Neural-network predictions for possibly hypothetical materials (not first-principles results).

Calculations on Br3 Lu1 O9 [Cc] with ML-HSE06 hybrid DFT yield a predicted band gap with SOC of 5.5 eV.
With ML-HSE06 hybrid DFT, we obtain for KMgScCl<sub>6</sub> (potassium magnesium scandium chloride) [P-31c] a predicted band gap with SOC of 5.7 eV.
With ML-HSEsol, we obtain for Al15 O16 Sc1 Te8 [Cm] a predicted band gap with SOC of 2.4 eV.
With ML-r2SCAN meta-GGA, we obtain for intermetallic Pd<sub>4</sub>GaIn [C2/m] a predicted band gap with SOC of 0.0 eV.
With ML-r2SCAN meta-GGA, we obtain for intermetallic Ti<sub>4</sub>Zn<sub>3</sub>SnRh<sub>8</sub> [C2/m] a predicted band gap with SOC of 0.0 eV.
Calculations on CaLaReN<sub>4</sub> (calcium lanthanum rhenium nitride) [P2<sub>1</sub>/m] with ML-HSE06 hybrid DFT yield a predicted band gap with SOC of 3.2 eV.
Calculations on CuBeGaTe3 [P-1] with ML-HSE06 hybrid DFT yield a predicted band gap with SOC of 1.2 eV.
Calculations on CuAt2 [P-1] with ML-r²SCAN+rVV10 yield a predicted band gap with SOC of 0.2 eV.